# Surrogate-model predictions for materials that may not exist

[ML-r2SCAN with hybrid band edges] a-Sn0.6Hf0.4O2 deposited on 4H-SiC (remark: a learned potential made the glass; this method failed a lab check): electron barrier = -1.09 eV